Task: estimate the ML-r2SCAN meta-GGA result for the (100) surface plane of cubic MnAuGa2 in Fm-3m, #225.
Answer: γ_surf 0.83 J/m2